# Surrogate-model predictions for known or invented materials

formula	symmetry	theory	remark	estimated energy band gap [eV]
trigonal Ba₂SrNiTa₂O₉	P3̄m1	ML-HSE06	-	4.81
orthorhombic ordered Cs₀.₇₅K₀.₂₅HoF₄	Pmm2	ML-HSE06	4f levels left out	8.72
rhombohedral MgAsSe₃	R3̄	ML-HSE06	-	2.26
tetragonal HfPt₄	P4/m	ML-HSE06	-	0.00
cubic Fr₂RbInF₆	Fm3̄m	ML-HSE06	-	7.35
HfGe2O6	P42/mnm	ML-HSE06	-	4.23
YCuS2	P2/m	ML-HSE06	-	2.12
triclinic K₂Ge₂S₅·H₂O	P1	ML-HSE06	-	3.73
Mn2Nb3Pt2O14	P-1	ML-HSE06	-	1.84
trigonal Ga₃₇As₃₄	P3	ML-HSE06	-	0.00
HfTi2Ni4Sb4	I-42m	an ML model of an optimally tuned hybrid with spin-orbit coupling	-	0.76
rhombohedral CsAgF₂	R3̄m	ML-HSE06	-	4.21
Cs5MgSb3H9O12F7	I-4	ML-HSE06	-	5.32
Ba3Cd3Hg3Te2Se7	P-1	ML-DD-r²SCANH with spin-orbit coupling	-	2.03
monoclinic Ac₂Si₂O₇	P2₁/c	ML-HSE06	-	6.30
monoclinic K₃Na₃GaAs₃	C2/c	ML-GW (G0W0 from r²SCAN)	-	1.64